Estimates for ideal, clean interfaces

{"compound": "cubic Ge(111)/tetragonal AgInS₂(110)", "method": "ML-estimated r²SCAN+rVV10", "work of separation [J/m²]": 1.14}
{"compound": "β-Ta₂N(0001)/rhombohedral PrAlO₃(0001)", "method": "ML-estimated r²SCAN+rVV10", "remark": "this method failed a lab check: work of separation", "work of separation [J/m²]": 2.24}
{"compound": "Cr(110) on B-ended YB2(0001) (aluminium diboride structure)", "method": "ML-estimated r²SCAN+rVV10", "remark": "this method has passed no lab check, and failed one on pairs that react", "work of separation [J/m²]": 6.17}
{"compound": "P63/mmc WB2(0001) on Pnnm InS(101)", "method": "ML-estimated r²SCAN+rVV10", "remark": "this method failed a lab check: work of separation", "work of separation [J/m²]": 3.04}
{"compound": "P4132 Mo3Al2C(100) on Cmcm TiSi2(001)", "method": "ML-estimated r²SCAN+rVV10", "work of separation [J/m²]": 3.45}
{"compound": "trigonal La₂O₃(01-11)/orthorhombic AlGaN₂(100) [wurtzite (11-20)]", "method": "ML-estimated r²SCAN+rVV10", "work of separation [J/m²]": 2.15}
{"compound": "monoclinic BaBiO₃(111)/rhombohedral RbTbSe₂(10-14)", "method": "ML-estimated r²SCAN+rVV10", "work of separation [J/m²]": 0.89}
{"compound": "orthorhombic Al₂TiO₅(010)/cubic SrF₂(110)", "method": "ML-estimated r²SCAN+rVV10", "work of separation [J/m²]": 0.86}
{"compound": "fcc Rh(100)/hexagonal Nb₅N₆(10-10)", "method": "ML-estimated r²SCAN+rVV10", "work of separation [J/m²]": 4.84}
{"compound": "orthorhombic RuB₂(001)/monoclinic TaSb₂(001)", "method": "ML-estimated r²SCAN+rVV10", "work of separation [J/m²]": 3.75}
{"compound": "Mo(110) deposited on molybdenum disilicide-structured WSi₂(110)", "method": "ML-estimated r²SCAN+rVV10", "remark": "this method has passed no lab check, and failed one on pairs that react", "work of separation [J/m²]": 4.9}
{"compound": "hexagonal BaAg₅(11-21)/cubic RbI(100)", "method": "ML-estimated r²SCAN+rVV10", "remark": "this method failed a lab check: work of separation", "work of separation [J/m²]": 0.43}
{"compound": "hexagonal Co(0001)/hexagonal Hf(0001)", "method": "ML-estimated r²SCAN+rVV10", "work of separation [J/m²]": 4.68}
{"compound": "monoclinic Al₂O₃(100)/orthorhombic AlInN₂(100) [wurtzite (11-20)]", "method": "ML-estimated r²SCAN+rVV10", "work of separation [J/m²]": 0.96}
{"compound": "R-3m HgIn(10-14) on Fm-3m Cs2PtCl6(111)", "method": "ML-estimated r²SCAN+rVV10", "remark": "this method failed a lab check: work of separation", "work of separation [J/m²]": 0.41}
{"compound": "trigonal CaSb₂O₆(10-11)/tetragonal KAgO(110)", "method": "ML-estimated r²SCAN+rVV10", "work of separation [J/m²]": 1.2}